Estimated by a model fitted to DFT

Task: estimate the surrogate r2SCAN+rVV10 result for a Pm$\bar{3}$m Ni$_{3}$Ge(100)/I4/m Ta$_{4}$N$_{5}$(001) junction.
Answer: work of separation W$_{sep}$ 3.6 J/m^2

Q: What does surrogate r2SCAN+rVV10 give for a R$\bar{3}$m KTbS$_{2}$(10$\bar{1}$1)/P$\bar{3}$m1 CaZn$_{2}$P$_{2}$(10$\bar{1}$1) junction?
A: The work of separation W$_{sep}$ is 0.67 J/m^2.

Task: estimate the surrogate r2SCAN+rVV10 result for an Im$\bar{3}$m Ta(110)/Pm$\bar{3}$m TiRe(111) junction.
Answer: work of separation W$_{sep}$ 5.17 J/m^2

Q: What does surrogate r2SCAN+rVV10 give for a P4$_{2}$/mnm CrO$_{2}$(110)/I$\bar{4}$2d CuGaS$_{2}$(101) junction (remark: this method failed a lab check: work of separation)?
A: The work of separation W$_{sep}$ is 0.87 J/m^2.

Q: What does surrogate r2SCAN+rVV10 give for a P6/mmm YGa$_{2}$(0001)/P$\bar{6}$m2 LiPd(0001) junction?
A: The work of separation W$_{sep}$ is 3.4 J/m^2.

Task: estimate the surrogate r2SCAN+rVV10 result for Pm-3m ErMg(111) on Pnnm PtGe2(101).
Answer: work of separation W$_{sep}$ 3.11 J/m^2

Task: estimate the surrogate r2SCAN+rVV10 result for Pm-3m LuPd(100) on I41/a CaWO4(001) (remark: this method failed a lab check: work of separation).
Answer: work of separation W$_{sep}$ 1.66 J/m^2

Q: What does surrogate r2SCAN+rVV10 give for I4/m Nb4N5(100) on Im-3m Nb(110)?
A: The work of separation W$_{sep}$ is 3.51 J/m^2.

Q: What does surrogate r2SCAN+rVV10 give for I-42d CaGeN2(001) on F-43m CuCl(110)?
A: The work of separation W$_{sep}$ is 1.26 J/m^2.

Task: estimate the surrogate r2SCAN+rVV10 result for a P$\bar{4}$2$_{1}$m AgYTe$_{2}$(100)/Cmc2$_{1}$ BaZnF$_{4}$(010) junction.
Answer: work of separation W$_{sep}$ 0.18 J/m^2

Task: estimate the surrogate r2SCAN+rVV10 result for a Fm$\bar{3}$m KH(100)/R$\bar{3}$m LaCuO$_{2}$(01$\bar{1}$2) junction.
Answer: work of separation W$_{sep}$ 0.6 J/m^2

Task: estimate the surrogate r2SCAN+rVV10 result for a P6$_{3}$/mmc Be(0001)/C2/m Al$_{2}$O$_{3}$(100) junction (remark: this method failed a lab check: work of separation).
Answer: work of separation W$_{sep}$ 0.38 J/m^2

Task: estimate the surrogate r2SCAN+rVV10 result for Pa-3 ZnSe2(110) on F-43m CuI(110).
Answer: work of separation W$_{sep}$ 0.51 J/m^2

Q: What does surrogate r2SCAN+rVV10 give for an I4/m Nb$_{5}$Se$_{4}$(110)/P6$_{3}$/mmc AuSn(10$\bar{1}$0) junction?
A: The work of separation W$_{sep}$ is 0.99 J/m^2.

Q: What does surrogate r2SCAN+rVV10 give for Pm-3m LuPd(111) on I4/mmm VNi3(112)?
A: The work of separation W$_{sep}$ is 3.52 J/m^2.

Task: estimate the surrogate r2SCAN+rVV10 result for a Cmcm TaB(010)/Fm$\bar{3}$m LiH(100) junction (remark: this method failed a lab check: work of separation).
Answer: work of separation W$_{sep}$ 1.83 J/m^2

Q: What does surrogate r2SCAN+rVV10 give for a P$\bar{4}$2$_{1}$c Pd$_{4}$Se(100)/P6/mmm BaAg$_{5}$(11$\bar{2}$1) junction?
A: The work of separation W$_{sep}$ is 2.92 J/m^2.

Task: estimate the surrogate r2SCAN+rVV10 result for Co(0001) in contact with MgF$_{2}$(101) (remark: this method failed a lab check: a work of adhesion's change between two substrates).
Answer: work of separation W$_{sep}$ 0.56 J/m^2

Q: What does surrogate r2SCAN+rVV10 give for an I4/m Nb$_{5}$Se$_{4}$(110)/P4$_{2}$/mnm MnF$_{2}$(110) junction (remark: this method failed a lab check: work of separation)?
A: The work of separation W$_{sep}$ is 1.03 J/m^2.

Task: estimate the surrogate r2SCAN+rVV10 result for P42/mnm RuO2(100) on P-43m Cu3NbS4(110) (remark: this method failed a lab check: work of separation).
Answer: work of separation W$_{sep}$ 1.33 J/m^2

Q: What does surrogate r2SCAN+rVV10 give for Pm-3m NbRh3(110) on Pm-3m ScRh3(100)?
A: The work of separation W$_{sep}$ is 5.16 J/m^2.

Task: estimate the surrogate r2SCAN+rVV10 result for a P6$_{3}$/mmc Mo$_{2}$GaC(10$\bar{1}$0)/Fm$\bar{3}$m ScB$_{12}$(110) junction.
Answer: work of separation W$_{sep}$ 2.64 J/m^2

Task: estimate the surrogate r2SCAN+rVV10 result for a Pm$\bar{3}$m ThTe(111)/Pnnm FeP$_{2}$(001) junction (remark: this method failed a lab check: work of separation).
Answer: work of separation W$_{sep}$ 3.64 J/m^2

Q: What does surrogate r2SCAN+rVV10 give for R-3 ZnSnF6(01-12) on P2/c YTaO4(001)?
A: The work of separation W$_{sep}$ is 1.18 J/m^2.

Q: What does surrogate r2SCAN+rVV10 give for a P4$_{1}$32 Mo$_{3}$Al$_{2}$C(100)/Pm$\bar{3}$n V$_{3}$Sb(100) junction?
A: The work of separation W$_{sep}$ is 4.69 J/m^2.

Q: What does surrogate r2SCAN+rVV10 give for an I$\bar{4}$3d Y$_{2}$C$_{3}$(100)/Fm$\bar{3}$m Ca(100) junction?
A: The work of separation W$_{sep}$ is 1.7 J/m^2.

Q: What does surrogate r2SCAN+rVV10 give for a Pmmn TaNi$_{3}$(010)/Pnma Cr$_{3}$C(010) junction?
A: The work of separation W$_{sep}$ is 6.01 J/m^2.

Q: What does surrogate r2SCAN+rVV10 give for an Im$\bar{3}$m V(110)/Pnma GeSe(100) junction (remark: this method failed a lab check: work of separation)?
A: The work of separation W$_{sep}$ is 2.85 J/m^2.

Q: What does surrogate r2SCAN+rVV10 give for a P4/mbm Nb$_{3}$B$_{2}$(110)/Pm$\bar{3}$m TmMg(110) junction?
A: The work of separation W$_{sep}$ is 3.58 J/m^2.

Q: What does surrogate r2SCAN+rVV10 give for Ce(111) in contact with Ca-ended CaTiO$_{3}$(010) (remark: this method failed a lab check: a work of adhesion's change between two substrates)?
A: The work of separation W$_{sep}$ is 1.57 J/m^2.

Task: estimate the surrogate r2SCAN+rVV10 result for Ag(111) on HfGeO4(112) (scheelite structure) (remark: this method failed a lab check: a work of adhesion's change between two substrates).
Answer: work of separation W$_{sep}$ 1.13 J/m^2

Q: What does surrogate r2SCAN+rVV10 give for an I4/mmm NbGa$_{3}$(001)/R$\bar{3}$m LiPb(01$\bar{1}$2) junction?
A: The work of separation W$_{sep}$ is 1.56 J/m^2.